# Estimates from a network trained on simulations for real and hypothetical materials (not first-principles results)

[ML-DFT-r2SCAN] Al3 Nb4 W1 in P4/mmm: ε″ (interband, 0.5 eV) = 63
[ML-DFT-r2SCAN] Ir1 Pt3 Si2 in P63/m: ε″ (interband, 0.5 eV) = 36.6
[ML-DFT-r2SCAN] Al5AgPd8Pt in P4/mmm: ε″ (interband, 0.5 eV) = 70
[ML-DFT-r2SCAN] Ir1 Pr1 Si1 in I41md: ε″ (interband, 0.5 eV) = 53
[ML-DFT-r2SCAN] Ag5 Pt1 Sc6 in Cmmm: ε″ (interband, 0.5 eV) = 80
[ML-DFT-r2SCAN] S6 Sc1 Y5 in C2/m: ε″ (interband, 0.5 eV) = 16.5
[ML-DFT-r2SCAN] Hf2 N4 Zr3 in P-3m1: ε″ (interband, 0.5 eV) = 66
[ML-DFT-r2SCAN] Ga2 La4 Mn1 P1 Sb2 in Cmmm: ε″ (interband, 0.5 eV) = 24.1
[ML-DFT-r2SCAN] Au4 Ru1 Y5 in P4/mmm: ε″ (interband, 0.5 eV) = 68
[ML-r²SCAN+rVV10] S6AlIn4 in C2/c: ε″ (interband, 0.5 eV) = 8.5
[ML-r²SCAN+rVV10] Bi2 Pt2 Ti1 in P4/nmm: ε″ (interband, 0.5 eV) = 54
[ML-DFT-r2SCAN] Hf1 Ir2 Sr1 Zr1 in I-4m2: ε″ (interband, 0.5 eV) = 46
[ML-r²SCAN+rVV10] As2 Bi1 Te1 Tm4 in P2/m: ε″ (interband, 0.5 eV) = 2.75
[ML-DFT-r2SCAN] Sr5RuTe2 in Pbam: ε″ (interband, 0.5 eV) = 11.5
[ML-DFT-r2SCAN] In2 Ti5 Y4 in P2/m: ε″ (interband, 0.5 eV) = 58
[ML-DFT-r2SCAN] Sr4YCu3O9 in Pm-3n: ε″ (interband, 0.5 eV) = 3.56
[ML-DFT-r2SCAN] Hf1 Pt12 Ti1 Y3 Zr6 in Cm: ε″ (interband, 0.5 eV) = 64
[ML-DFT-r2SCAN] Ni1 Rh4 Sc2 Si2 in I4/mmm: ε″ (interband, 0.5 eV) = 50
[ML-DFT-r2SCAN] Cu2 Mn8 Nb1 Sc3 Y1 in P3m1: ε″ (interband, 0.5 eV) = 70
[ML-DFT-r2SCAN] Ga3 Mg3 Ni2 Pt1 in P-62m: ε″ (interband, 0.5 eV) = 89
[ML-DFT-r2SCAN] Zn3 Zr1 in I4/mmm: ε″ (interband, 0.5 eV) = 40.1
[ML-DFT-r2SCAN] TaW5Mo6 in Immm: ε″ (interband, 0.5 eV) = 35.2
[ML-DFT-r2SCAN] Ac1 Ga2 Ir3 in P6/mmm: ε″ (interband, 0.5 eV) = 49
[ML-DFT-r2SCAN] Mg1 Mn2 N4 Ta1 in P2/m: ε″ (interband, 0.5 eV) = 13.8